P vacancy in BeSnAsP [I212121] was studied in ML-DFT-HSE06 (remark: further charges may be stable), where its transition level above valence band (0/-1) equals 0.85 eV.
Cu2CoScO5 [C2/m] was studied in ML-r²SCAN+U, where its formation energy equals -1.70 eV/atom.
Within ML-DD-RSH-CAM, Si_B in MgAlBO4 [Imma] (remark: further charges may be stable) is found to have a transition level above valence band (+1/0) of 7.71 eV.
the amorphous SiO2/HfO2 interface modified by an oxide layer of 75 at.% P and 25 at.% Lu on a cation basis was studied in ML-DFT-r2SCAN (remark: a learned potential made the glass; this method failed a lab check; the HfO2 is largely crystalline), where its threshold shift equals -0.378 V.